ML-r2SCAN+rVV10 predicts that α-In2Se3 monolayer (octahedral In down) contacted by Sc (10-10) has a rigid work of separation of 6.60 J m⁻². ML-HSE06 hybrid DFT predicts that BePb3S4 in Cmmm has an estimated Eg of 0.78 eV. ML-r2SCAN+rVV10 with HSE06 band edges predicts that Sc4C3 (100) (I-43d) on La2Si2O7 (001) (P21/c) has a band offset VBM(Sc4C3) − VBM(La2Si2O7) of 4.77 eV. ML-r2SCAN+rVV10 predicts that Cd(0001) on Y2O3(110) (bixbyite structure) (remark: this method failed a lab check) has a W_sep of 0.81 J m⁻². ML-r2SCAN meta-GGA gives Nb4Ni in I4/m an estimated Eg of 0.00 eV. ML-HSE06 hybrid DFT gives ZnGa2Te4 in Pc an estimated Eg of 1.70 eV. ML-RPBE predicts that the (100) surface of Ba2PtSn in Pmn21 has a DFT (RPBE) adsorption energy for H* of -0.42 eV. ML-r2SCAN+rVV10 with HSE06 band edges predicts that monolayer TiS3 on Au(111) (remark: this method failed a lab check) has an n-type Schottky barrier height of 0.28 eV. ML-r2SCAN+rVV10 with HSE06 band edges predicts that KF (100) (Fm-3m) on Lu2Si2O7 (110) (C2/m) has a band offset VBM(KF) − VBM(Lu2Si2O7) of -2.25 eV. ML-r2SCAN+U gives Co(OH)Cl in P63mc a B0 of 47.5 GPa. ML-r2SCAN meta-GGA gives K4HfCo3Si25 in Fmmm a plasma frequency of 2.44 eV. ML-HSE06 hybrid DFT predicts that Ta3VO6(SO4)4 in P1 has an estimated Eg of 3.13 eV.